Estimated by a model fitted to DFT

Compound & Space group & System & Functional & Remark & Result \\
\hline
3C-SiC & F-43m & Al on Si's site next to Ge on Si's site & surrogate hybrid DFT (HSE06) & shallow levels aren't counted & (0/-1) charge transition level above the VBM 0.26 eV \\
indium phosphide & - & (Ti_In + Mnᵢ) complex & estimated hybrid DFT (HSE06) & shallow levels aren't counted & (+1/0) charge transition level above the VBM 0.89 eV \\
gallium arsenide & - & (Sb_Ga + Te_As) complex & ML-hybrid DFT (HSE06) & shallow levels aren't counted & (+3/+1) charge transition level above the VBM 0.96 eV \\
HZO & Pc & (Cd_Zr + P_O) complex, an ordered alloy & ML-predicted hybrid DFT (HSE06) & shallow levels aren't counted & (+3/+1) charge transition level above the VBM 2.6 eV \\
o-hafnia & Pca2₁ & (Na_Hf + V_O) complex & ML-hybrid DFT (HSE06) & shallow levels aren't counted & (-2/-3) charge transition level above the VBM 5.04 eV \\
gallium nitride & - & (C_Ga + Liᵢ) complex & ML-predicted hybrid DFT (HSE06) & shallow levels aren't counted & (+2/+1) charge transition level above the VBM 2.86 eV \\
sapphire (aluminum oxide) & - & (Ca_Al + Li_Al) complex & ML-hybrid DFT (HSE06) & shallow levels aren't counted & (-2/-3) charge transition level above the VBM 2.53 eV \\
aluminum nitride & - & (Sc_Al + Crᵢ) complex & estimated hybrid DFT (HSE06) & shallow levels aren't counted & (0/-1) charge transition level above the VBM 5.22 eV \\